Output of a DFT surrogate (not simulated directly).

ML-r²SCAN+rVV10 with HSE06 band edges gives Bi2O2Te(103) [I4/mmm] on GaSe(0001) [P63/mmc] an Ev(film) - Ev(substrate) of 0.89 eV.
ML-r²SCAN+rVV10 with HSE06 band edges predicts that ZrS3(001) [P21/m] on MgGeP2(110) [I-42d] has an Ev(film) - Ev(substrate) of -0.95 eV.